# Output of a DFT surrogate for real and hypothetical materials

With ML-r²SCAN+rVV10, we obtain for CsSrDySe3 [P21/c] a mean electron effective mass of 0.5 electron masses.

Calculations on InAl2CrSe6 [I4/mmm] with ML-DFT-r2SCAN yield a mean electron effective mass of 1.7 electron masses.

Calculations on (O2)SnF5 [C2] with ML-r²SCAN+rVV10 yield a mean electron effective mass of 19 electron masses.

With ML-r²SCAN+rVV10, we obtain for BeSnF4 [P21/m] a mean electron effective mass of 1.0 electron masses.